Predictions of a model fitted to DFT for real and hypothetical materials (not first-principles results)

When the V-Zr compound V5Zr4 [I4/mmm] is calculated with ML-DFT-r2SCAN, the elastic constant C44 is 41 GPa.
When the Au-In-Y compound Au3InY2 [Cmcm] is calculated with ML-r²SCAN+rVV10, the elastic constant C44 is 33 GPa.
When the Dy-Pt-Ga compound DyPt2Ga [Pnma] is calculated with ML-DFT-r2SCAN, the elastic constant C44 is 48 GPa.
We ran ML-DFT-r2SCAN on Yb3Pt2Ga9 [Immm] and found that its elastic constant C44 is 61 GPa.
We ran ML-DFT-r2SCAN on NbCsKOF5 [Pna2_1] and found that its elastic constant C44 is 10 GPa.
We ran ML-DFT-r2SCAN on W4NSi3 [I4/mcm] and found that its elastic constant C44 is 128 GPa.
We ran ML-r²SCAN+rVV10 on AsTeS4 [C2/m] and found that its elastic constant C44 is 21 GPa.
We ran ML-DFT-r2SCAN on SrCu2Al3 [Cmcm] and found that its elastic constant C44 is 62 GPa.
When Sr2MgTe3 [P-3m1] is calculated with ML-r²SCAN+rVV10, the elastic constant C44 is 27 GPa.
When the magnesium nickel phosphide MgNi3P2 [R-3m] is calculated with ML-DFT-r2SCAN, the elastic constant C44 is 52 GPa.
When the Rh-Pd compound Rh4Pd5 [I4/mmm] is calculated with ML-DFT-r2SCAN, the elastic constant C44 is 113 GPa.
When the Hf-Zr-Zn-Au compound Hf2Zr13Zn11Au [Pmc2_1] is calculated with ML-DFT-r2SCAN, the elastic constant C44 is 52 GPa.